Calculated results with some random noise added

crystal  space group  system  method  remark  result
garnet Y3Al5O12  -  Ta_int with charge +2, unpaired electrons: 1  approximate HSE06  By the program's test, r2SCAN's top is a crossing of two electronic states, and not a smooth saddle  migration enthalpy (in all three dimensions) 2 eV
4H-SiC  P63mc  interstitial C next to interstitial N  approximate HSE06  N_i can rearrange into a lower defect  Fermi-level-dependent binding energy at mid-gap 4.25 eV
hexagonal GeO2  -  Y_Ge substitution next to interstitial H  approximate HSE06  the host may rearrange around Y_Ge–H_i(-2); at or just beyond a band edge in HSE06  thermodynamic charge transition level (0/-2) from the valence band 5.71 eV
zinc-blende GaAs  -  nearest-neighbor pair of a hydrogen atom at an interstitial site and the arsenic vacancy  approximate HSE06  v_As–H_i(-2) can rearrange into a lower defect; v_As–H_i can rearrange into a lower defect  0/-2 charge-state transition energy above the VBM 1.02 eV
hexagonal La2O3  -  Sr_La-Sr_La pair  approximate HSE06  the host may rearrange around Sr_La–Sr_La(0)  transition level above valence band (0/-2) 0.74 eV
InP  -  interstitial Ta atoms [+4], zinc-blende, unpaired electrons: 1  approximate r2SCAN  -  activation energy for migration (in all three dimensions) 2.28 eV
ZrO2  P21/c  interstitial Ag diffusion, monoclinic, charge +2, unpaired electrons: 1  approximate HSE06  -  kinetic barrier to long-range diffusion (in all three dimensions) 3.12 eV
HfZrO4  Pc  nearest-neighbor pair of a lanthanum atom occupying a hafnium site and carbon substituting for oxygen, an ordered alloy  approximate HSE06  -  depth of the -1/-3 level below the CBM 1.67 eV
m-HfO2  -  Nb_Hf substitution paired with a H atom at an interstitial site  approximate HSE06  -  pair binding energy (Nb_Hf(+1) + H_i(+1) → Nb_Hf–H_i(+2)) 0.04 eV
CuAu-I ordered InGaAs2  P-4m2  complex of substitutional zinc on the gallium sublattice and the indium vacancy, an ordered alloy  approximate HSE06  Zn_Ga–v_In(0) can rearrange into a lower defect; the host may rearrange around Zn_Ga–v_In(0); v_In can rearrange into a lower defect  equilibrium binding energy at the conduction band's bottom -0.61 eV
diamond-cubic Ge  Fd-3m  nearest-neighbor pair of Ga in place of one Ge atom and Al at a Ge site  approximate HSE06  Al_Ge–Ga_Ge(-1) may not be converged  transition level above valence band (-1/-2) -0.1 eV
α-quartz SiO2  -  B_i in the +3 charge state  approximate r2SCAN  -  activation energy for migration (along [0 0 1]) 0.8 eV
InGaZnO4  P2/m  Cr in interstitial configuration, q = +3, ordered crystalline, unpaired electrons: 3  approximate r2SCAN  r2SCAN's barrier changed by +0.41 eV from the smaller supercell to the larger, so it may not be converged in the cell's size  migration barrier (along [0 1 0]) 1.59 eV
α-Al2O3  R-3c  first-neighbour pair formed by substitutional C on the Al site and Ti occupying one Al site  approximate HSE06  -  binding energy with the Fermi level at the valence band's top -0.4 eV
beta-Ga2O3  C2/m  Sn-on-Ga substitution adjacent to a vacancy on the O sublattice  approximate HSE06  at or just beyond a band edge in HSE06  ε(+1/-1) − E_V 4.33 eV
cubic Sc2O3  Ia-3  Zr on Sc's site next to Zr on Sc's site  approximate HSE06  -  complex binding energy for total charge 0 0.47 eV
orthorhombic NiSi  -  As_Si with a neighbouring V_Si  approximate r2SCAN  -  rate-limiting migration barrier (along [0 1 0]) 1.81 eV
wurtzite AlN  -  substitutional Si on the Al sublattice beside substitutional B on the Al sublattice  approximate HSE06  -  reaction energy gain for B_Al(0) + Si_Al(-1) → B_Al–Si_Al(-1) 0.85 eV
c-In2O3  -  tungsten substituting for indium next to zirconium on the indium site  approximate HSE06  -  energy of the +4/+3 transition above the valence band top 2.72 eV
β-Si3N4  -  first-neighbour pair formed by the V_N defect and Mg occupying one Si site  approximate HSE06  -  complex binding energy for total charge +1 3.85 eV
diamond cubic Si  Fd-3m  Ge replacing a Si atom next to S in place of one Si atom  approximate HSE06  -  transition level above valence band (+2/+1) 0.37 eV
rhombohedral LaAlO3  -  nitrogen at an oxygen site paired with a vacant aluminum site  approximate HSE06  -  binding energy for N_O(0) + v_Al(-3) → N_O–v_Al(-3) -0.28 eV
wurtzite GaN  P63mc  complex of substitutional Cd on the Ga sublattice and a Be atom at an interstitial site  approximate HSE06  -  energy gain upon Cd_Ga(-1) + Be_i(+2) → Cd_Ga–Be_i(+1) 1.38 eV
Ir  Fm-3m  interstitial C diffusion, fcc  approximate r2SCAN  -  migration barrier (in all three dimensions) 1.83 eV
anatase TiO2  I41/amd  vacancy of O next to a vacancy of Ti  approximate HSE06  the host may rearrange around v_O–v_Ti(+2); a lower state of v_O–v_Ti(+2) may be missing; the host may rearrange around v_O–v_Ti(+1)  transition level above valence band (+2/+1) 0.81 eV
MoS2  -  interstitial N atoms carrying total charge 0, bulk 2H, unpaired electrons: 1  approximate r2SCAN  -  long-range migration barrier (within the (0 0 1) plane) 2.72 eV
diamond  -  substitutional Mg on the C sublattice next to a H atom at an interstitial site  approximate HSE06  -  binding energy (positive if they attract) (between neutral defects) 3.78 eV
Si2N2O  Cmc21  S_int with charge -2, orthorhombic  approximate HSE06  -  diffusion barrier (along [0 0 1]) 0.96 eV
wurtzite ZnO  P63mc  Ag on Zn's site next to Ga on Zn's site  approximate HSE06  -  association energy for Ag_Zn(-1) + Ga_Zn(+1) → Ag_Zn–Ga_Zn(0) 0.65 eV
hafnon, HfSiO4  -  N on O's site next to N on O's site  approximate HSE06  the host may rearrange around N_O–N_O(+3)  transition level above valence band (+3/+2) 1.57 eV
bulk 2H-WSe2  -  La interstitial with charge +3  approximate r2SCAN  r2SCAN's barrier changed by -0.38 eV from the smaller supercell to the larger, so it may not be converged in the cell's size  diffusion barrier (within the (0 0 1) plane) 1.98 eV
bixbyite Y2O3  -  first-neighbour pair formed by F on the O sublattice and an extra O atom between lattice sites  approximate HSE06  the host may rearrange around F_O–O_i(+1)  binding energy of the complex formed via F_O(+1) + O_i(0) → F_O–O_i(+1) 0.41 eV